Output of a DFT surrogate for materials that may not exist (not first-principles results):

ML-r²SCAN+rVV10 run on NiCa2(001) surface (No. 139) finished: E_surf = 0.47 J/m2
ML-r²SCAN+rVV10 run on InCdBr2F(001) surface (No. 11) finished: E_surf = 0.17 J/m2
ML-r2SCAN meta-GGA run on AlGaIr2Mg(001) surface (No. 129) finished: E_surf = 1.10 J/m2
ML-r2SCAN meta-GGA run on AlGa7Au8O16(1-11) surface (No. 1) finished: E_surf = 0.80 J/m2
ML-r2SCAN meta-GGA run on ZrAlAcSrO6(102) surface (No. 129) finished: E_surf = 1.51 J/m2
ML-r2SCAN meta-GGA run on HfVBe (P3m1), (01-11) surface finished: E_surf = 2.10 J/m2
ML-r2SCAN meta-GGA run on YSiIn2(001) surface (No. 2) finished: E_surf = 0.67 J/m2
ML-r²SCAN+rVV10 run on Bi2Te3 (P63mc), (21-30) surface finished: E_surf = 0.47 J/m2
ML-r²SCAN+rVV10 run on SnCuYS3(010) surface (No. 63) finished: E_surf = 0.36 J/m2
ML-r²SCAN+U run on CrAuCuO5(111) surface (No. 67) finished: E_surf = 0.41 J/m2
ML-r2SCAN meta-GGA run on Hf4GeN3(20-23) surface (No. 194) finished: E_surf = 1.91 J/m2
ML-DFT (PBEsol) run on Pb3Tm5Ge(11-22) surface (No. 193) finished: E_surf = 1.13 J/m2
ML-r2SCAN meta-GGA run on LuHf3Be4Al3Si (P-6m2), (10-12) surface finished: E_surf = 2.07 J/m2
ML-r2SCAN meta-GGA run on lead(II) selenite(10-1) surface (No. 14) finished: E_surf = 0.25 J/m2
ML-r²SCAN+rVV10 run on LiZn2GaCl4 (I-42m), (001) surface finished: E_surf = 0.20 J/m2
ML-r2SCAN meta-GGA run on zinc antimonate(2-1-12) surface (No. 162) finished: E_surf = 1.08 J/m2
ML-r2SCAN meta-GGA run on TiZr4Hf3(001) surface (No. 25) finished: E_surf = 1.76 J/m2
ML-r2SCAN meta-GGA run on AuZr3S(130) surface (No. 63) finished: E_surf = 1.32 J/m2
ML-r2SCAN meta-GGA run on ZrSe(001) surface (No. 99) finished: E_surf = 0.49 J/m2
ML-r²SCAN+rVV10 run on Ir2RbS4(001) surface (No. 6) finished: E_surf = 0.40 J/m2
ML-r2SCAN meta-GGA run on Pd2ZrBa(221) surface (No. 225) finished: E_surf = 0.64 J/m2
ML-r²SCAN+rVV10 run on PbHfO4 (I41/a), (101) surface finished: E_surf = 1.36 J/m2
ML-r²SCAN+U run on strontium hexafluorogermanate(100) surface (No. 12) finished: E_surf = 0.32 J/m2
ML-r²SCAN+rVV10 run on MgAg2SiTe4(101) surface (No. 121) finished: E_surf = 0.43 J/m2